V5Cr4In (P4/mmm) / ML-r²SCAN / imaginary dielectric function ε$_2$ (interband only) at 0.5 eV: 59
MnOs2O5 (Pbcn) / ML-r2SCAN+U and HSE06 / birefringence Δn: 0.297
Ba$_2$CuSbP (#36) / ML-r2SCAN+rVV10 / reflectance (λ = 650 nm): 32.4 %
chromium germanium carbide (#194) / ML-r²SCAN / ρ × λ (worst axis): 25.2 ×10⁻¹⁶ Ω m²
Ba$_4$ZnIn$_3$ (#123) / ML-r²SCAN / solar absorptance of an opaque sample: 36.4 %
Ca$_2$In$_8$Sn (#2) / ML-r²SCAN / ρλ along the most favorable axis: 14.1 ×10⁻¹⁶ Ω m²
Dy3ONSe2 (C2/m) / ML-HSE06 / optical polarizability: 21.0 Å³ per formula unit
Ba$_8$NiAu$_2$Zn (#10) / ML-r²SCAN / colour parameter L*: 80.2
Zr$_4$TaCdC$_4$ (#111) / ML-r²SCAN / E: 271 GPa
Ba$_2$ZnNi$_3$O$_6$ (#146) / ML-r²SCAN / E$_g$ (r2SCAN, no SOC): 1.44 eV
Ti$_4$TaMn (#12) / ML-r²SCAN / imaginary dielectric function ε$_2$ (interband only) at 0.5 eV: 66
P$\bar{6}$m2 MoP (0001)/P6$_3$mc ZnO (11$\bar{2}$0) junction / ML-r2SCAN+rVV10 / shortest interfacial contact distance: 2.04 Å